# A fitted model's guesses (not calculations)

- non-crystalline Ta0.78Al0.12Si0.1O2.33: ML-r²SCAN with HSE06's shift (remark: a learned potential made the glass; this method failed a lab check) estimated Tauc gap 4.78 eV
- In24Al7BN32 [P1], temperature: 300: ML-DFT-r2SCAN direction-averaged phonon thermal conductivity of the isotopically pure crystal at 300 K from the Boltzmann transport equation with r2SCAN 25.5 W/(m·K)
- Sn2MoO6 [Cc], vacancy-mediated Sn self-diffusion, ion charge: 2, path: the easiest: ML-r²SCAN+U on a learned potential's paths diffusion barrier 2.08 eV
- Na2CuN [P-3m1]: ML-DFT-r2SCAN K0 48.4 GPa
- non-crystalline As0.15Sb0.29Te0.56: ML-r²SCAN with HSE06's shift (remark: a learned potential made the glass; this method failed a lab check) estimated Tauc gap 0.64 eV
- non-crystalline Ga0.14Sb0.18Te0.29Se0.39: ML-r²SCAN+D3 (remark: a learned potential made the glass) estimated electronic gap not counting tail states 1.20 eV
- crystalline Nb3W on amorphous Al2O3 with 4.5 O/nm² between them: ML-DFT-r2SCAN (remark: a learned potential made the glass) unrelaxed W_sep 2.31 J m-2
- BiScGe2Te6 [R3]: ML-r²SCAN+rVV10 rigidity modulus 15.5 GPa
- LaPd5Sn3(010) slab [Cmcm]: ML-RPBE DFT (RPBE) adsorption energy for H* -0.14 eV
- Pb2ZrTiO6 [P4mm]: ML-PBE0 static k value 101
- monolayer GaTe on As(01-12): ML-r²SCAN+rVV10 unrelaxed work of adhesion 0.28 J m-2
- CuFeAl2(110) slab [I4/mmm]: ML-DFT-r2SCAN surface energy σ 1.68 J m-2